{"formula": "NbP(001)/AgCuS(100) contact", "xc": "ML-r2SCAN+rVV10 with HSE06 band edges", "remark": "this method failed a lab check", "Ec − EF at the interface [eV]": 0.55}
{"formula": "In(001)/6H SiC(10-10) contact", "xc": "ML-r2SCAN+rVV10 with HSE06 band edges", "remark": "this method failed a lab check", "Ec − EF at the interface [eV]": 1.56}
{"formula": "Pt2Si(112)/Sb2Te3(0001) contact, lattice match 2", "xc": "ML-r2SCAN+rVV10 with HSE06 band edges", "remark": "this method failed a lab check", "Ec − EF at the interface [eV]": -0.14}
{"formula": "Dy(10-10)/Mg3Sb2(10-11) contact, lattice match 2", "xc": "ML-r2SCAN+rVV10 with HSE06 band edges", "remark": "this method failed a lab check; 4f levels left out", "Ec − EF at the interface [eV]": -0.12}
{"formula": "TaN(10-10) (P-62m)/YPO4(110) contact", "xc": "ML-r2SCAN+rVV10 with HSE06 band edges", "remark": "this method failed a lab check", "Ec − EF at the interface [eV]": 2.80}
{"formula": "Pnma PtSi(100) on Pnma BiF3(100)", "xc": "ML-r2SCAN+rVV10 with HSE06 band edges", "remark": "this method failed a lab check", "Ec − EF at the interface [eV]": 1.78}
{"formula": "W2C(111)/ScPtSb(110) contact", "xc": "ML-r2SCAN+rVV10 with HSE06 band edges", "remark": "this method failed a lab check", "Ec − EF at the interface [eV]": 0.83}
{"formula": "MoN(10-10)/ScN(100) contact", "xc": "ML-r2SCAN+rVV10 with HSE06 band edges", "remark": "this method failed a lab check", "Ec − EF at the interface [eV]": -0.02}
{"formula": "NdB6(111)/BaSi2O5(100) contact", "xc": "ML-r2SCAN+rVV10 with HSE06 band edges", "remark": "this method failed a lab check; 4f levels left out", "Ec − EF at the interface [eV]": 2.97}
{"formula": "P63/mmc Hf(0001) on P63mc AlN(10-10)", "xc": "ML-r2SCAN+rVV10 with HSE06 band edges", "remark": "this method failed a lab check", "Ec − EF at the interface [eV]": 2.42}
{"formula": "Hf5Ge3(10-10)/cubic HfO2(111) contact, lattice match 2", "xc": "ML-r2SCAN+rVV10 with HSE06 band edges", "remark": "this method failed a lab check", "Ec − EF at the interface [eV]": 1.13}
{"formula": "PtSb(10-10)/Ge2Sb2Te5(0001) contact", "xc": "ML-r2SCAN+rVV10 with HSE06 band edges", "remark": "this method failed a lab check", "Ec − EF at the interface [eV]": 0.14}
{"formula": "Al(111)/Mn2Sb2Te5(0001) (P-3m1) contact", "xc": "ML-r2SCAN+rVV10 with HSE06 band edges", "remark": "this method failed a lab check", "Ec − EF at the interface [eV]": 0.09}
{"formula": "TaAs(101)/Te(10-10) contact", "xc": "ML-r2SCAN+rVV10 with HSE06 band edges", "remark": "this method failed a lab check", "Ec − EF at the interface [eV]": 0.33}
{"formula": "TiSi2(001) (Fddd)/NaH(100) contact", "xc": "ML-r2SCAN+rVV10 with HSE06 band edges", "remark": "this method failed a lab check", "Ec − EF at the interface [eV]": 1.31}
{"formula": "YB12(110)/InGaP2(100) [zincblende (110)] contact", "xc": "ML-r2SCAN+rVV10 with HSE06 band edges", "remark": "this method failed a lab check", "Ec − EF at the interface [eV]": 0.74}
{"formula": "Al(100)/PbS(111) contact", "xc": "ML-r2SCAN+rVV10 with HSE06 band edges", "remark": "this method failed a lab check", "Ec − EF at the interface [eV]": 0.32}
{"formula": "Pt2Si3(10-10)/LiOH(001) contact", "xc": "ML-r2SCAN+rVV10 with HSE06 band edges", "remark": "this method failed a lab check", "Ec − EF at the interface [eV]": 3.04}
{"formula": "TiRu(111)/SnWO4(010) contact", "xc": "ML-r2SCAN+rVV10 with HSE06 band edges", "remark": "this method failed a lab check", "Ec − EF at the interface [eV]": 0.06}
{"formula": "TiO(20-1)/Ca3BiN(100) contact", "xc": "ML-r2SCAN+rVV10 with HSE06 band edges", "remark": "this method failed a lab check", "Ec − EF at the interface [eV]": 0.48}
{"formula": "NiTe2(0001)/PtS(100) contact", "xc": "ML-r2SCAN+rVV10 with HSE06 band edges", "remark": "this method failed a lab check", "Ec − EF at the interface [eV]": 1.02}
{"formula": "Ti(0001)/ZnSe(100) contact", "xc": "ML-r2SCAN+rVV10 with HSE06 band edges", "remark": "this method failed a lab check", "Ec − EF at the interface [eV]": 1.05}
{"formula": "P4/mmm TaRu(110) on P-3m1 Pd3P2S8(0001)", "xc": "ML-r2SCAN+rVV10 with HSE06 band edges", "remark": "this method failed a lab check", "Ec − EF at the interface [eV]": 1.08}
{"formula": "Fm-3m Al(111) on C2/c Y2SiO5(10-1)", "xc": "ML-r2SCAN+rVV10 with HSE06 band edges", "remark": "this method failed a lab check", "Ec − EF at the interface [eV]": 1.75}